Surrogate-model predictions

P63/mmc Mo2GaC(0001) on Fm-3m ZrO2(111) by estimated r²SCAN+rVV10 (remark: this method failed a lab check: work of separation) → work per unit area to separate the interface into two free surfaces 1.84 J/m2
rhombohedral Ni$_3$Se$_2$(01-12) on top of cubic Nb$_3$Sn(110) by estimated r²SCAN+rVV10 → work per unit area to separate the interface into two free surfaces 3.44 J/m2
trigonal Ta$_2$C(10-10) on top of orthorhombic Cu$_2$ZnSiS$_4$(010) by estimated r²SCAN+rVV10 (remark: this method failed a lab check: work of separation) → work per unit area to separate the interface into two free surfaces 2.24 J/m2
P21/m PbTi3O7(100) on R-3m Ba2NF(0001) by estimated r²SCAN+rVV10 → work per unit area to separate the interface into two free surfaces 0.86 J/m2
Pnma MoGe2(001) on I-42d ZnSnP2(110) by estimated r²SCAN+rVV10 (remark: this method failed a lab check: work of separation) → work per unit area to separate the interface into two free surfaces 2.15 J/m2
Pm-3m MgAu(111) on I-42d CuPN2(100) by estimated r²SCAN+rVV10 (remark: this method failed a lab check: work of separation) → work per unit area to separate the interface into two free surfaces 3.25 J/m2
hexagonal PtSn(10-10) on top of cubic Pt(111) by estimated r²SCAN+rVV10 → work per unit area to separate the interface into two free surfaces 2.76 J/m2
cubic V$_3$Ge(110) on top of orthorhombic KNbO$_3$(010) by estimated r²SCAN+rVV10 (remark: this method failed a lab check: work of separation) → work per unit area to separate the interface into two free surfaces 2.41 J/m2
Na(110)/HfSi$_2$(111) (C49 type) by estimated r²SCAN+rVV10 (remark: this method has passed no lab check, and failed one on pairs that react) → reversible work per unit area to separate the interface into two free surfaces 1.24 J/m2
hexagonal Sr(10-10) on top of SnSe(100) (Pnma) by estimated r²SCAN+rVV10 (remark: this method failed a lab check: work of separation) → work per unit area to separate the interface into two free surfaces 0.97 J/m2
tetragonal MoSi$_2$(001) on top of monoclinic Sc$_2$Si$_2$O$_7$(010) by estimated r²SCAN+rVV10 (remark: this method failed a lab check: work of separation) → work per unit area to separate the interface into two free surfaces 1.68 J/m2
R-3m As(0001) on P-6m2 WC(10-11) by estimated r²SCAN+rVV10 → work per unit area to separate the interface into two free surfaces 2.18 J/m2